Surrogate-model predictions

* P63/mmc Mg(0001) on Pm-3m LiTl(110): ML-estimated r²SCAN+rVV10 work of separation W_sep 1.21 J/m^2
* LaCuO₃(011̄2) [R3̄c]/AlGa₃N₄(010) [Cm] [wurtzite (11-20)] stack: ML-estimated r²SCAN+rVV10 (remark: this method failed a lab check: work of separation) work of separation W_sep 3.05 J/m^2
* Cd(0001)/CeO₂(111): ML-estimated r²SCAN+rVV10 (remark: this method failed a lab check: a work of adhesion's change between two substrates) work of separation W_sep 0.79 J/m^2
* V₅Si₃(100) [I4/mcm]/CaTe(100) [Fm3̄m] stack: ML-estimated r²SCAN+rVV10 (remark: this method failed a lab check: work of separation) work of separation W_sep 1.55 J/m^2
* Pbcn FeAl3Si2(100) on Pa-3 PdAs2(100): ML-estimated r²SCAN+rVV10 work of separation W_sep 1.67 J/m^2
* P6/mmm NbAu2(11-20) on Fm-3m LaMg3(100): ML-estimated r²SCAN+rVV10 work of separation W_sep 2.65 J/m^2
* TiSi(210) [Pnma]/CoPt(100) [P4/mmm] stack: ML-estimated r²SCAN+rVV10 work of separation W_sep 3.99 J/m^2
* Ti₂InN(0001) [P6₃/mmc]/PaIr₃(100) [Pm3̄m] stack: ML-estimated r²SCAN+rVV10 work of separation W_sep 5.92 J/m^2
* MoGe₂(101) [Pnma]/RbI(100) [Fm3̄m] stack: ML-estimated r²SCAN+rVV10 (remark: this method failed a lab check: work of separation) work of separation W_sep 0.63 J/m^2
* PbO(100) [Pbcm]/Gd₃GaO₆(110) [Cmc2₁] stack: ML-estimated r²SCAN+rVV10 work of separation W_sep 0.49 J/m^2
* CaPdF₆(011̄2) [R3̄]/RbTmO₂(0001) [R3̄m] stack: ML-estimated r²SCAN+rVV10 work of separation W_sep 0.87 J/m^2
* P63/mcm Zr5Si3(10-10) on R-3m Ti5Al2C3(0001): ML-estimated r²SCAN+rVV10 work of separation W_sep 4.05 J/m^2
* P-3m1 Ta2C(01-11) on P-4m2 AlInP2(100) [zincblende (110)]: ML-estimated r²SCAN+rVV10 (remark: this method failed a lab check: work of separation) work of separation W_sep 2.36 J/m^2
* VIr₃(111) [Pm3̄m]/Tb(0001) [P6₃/mmc] stack: ML-estimated r²SCAN+rVV10 work of separation W_sep 4.13 J/m^2
* P63/mmc Ru(10-10) on R-3m B(11-20): ML-estimated r²SCAN+rVV10 (remark: this method failed a lab check: work of separation) work of separation W_sep 4.46 J/m^2
* TiAl(110) [P4/mmm]/ZrPtGe(001) [Pnma] stack: ML-estimated r²SCAN+rVV10 work of separation W_sep 3.67 J/m^2
* ScPdSb(100) [F4̄3m]/CdTe(110) [F4̄3m] stack: ML-estimated r²SCAN+rVV10 work of separation W_sep 0.94 J/m^2
* TaB₂(101̄1) [P6/mmm]/Pt(110) [Fm3̄m] stack: ML-estimated r²SCAN+rVV10 work of separation W_sep 4.17 J/m^2
* Ti₂InN(0001) [P6₃/mmc]/TeO₃(011̄2) [R3̄c] stack: ML-estimated r²SCAN+rVV10 (remark: this method failed a lab check: work of separation) work of separation W_sep 10.61 J/m^2
* Mg₂Si(110) [Fm3̄m]/InAs(110) [F4̄3m] stack: ML-estimated r²SCAN+rVV10 work of separation W_sep 1.66 J/m^2
* Ta₂B(001) [I4/mcm]/NdN(100) [Fm3̄m] stack: ML-estimated r²SCAN+rVV10 (remark: this method failed a lab check: work of separation) work of separation W_sep 2.81 J/m^2
* Mo₂C(010) [Pbcn]/MnIr(112) [P4/mmm] stack: ML-estimated r²SCAN+rVV10 work of separation W_sep 4.26 J/m^2
* P21/m Ir4Si5(001) on Fm-3m ThN(100): ML-estimated r²SCAN+rVV10 work of separation W_sep 2.67 J/m^2
* Pm-3m Cu3Au(111) on Pnma GdAlO3(110): ML-estimated r²SCAN+rVV10 (remark: this method failed a lab check: work of separation) work of separation W_sep 0.9 J/m^2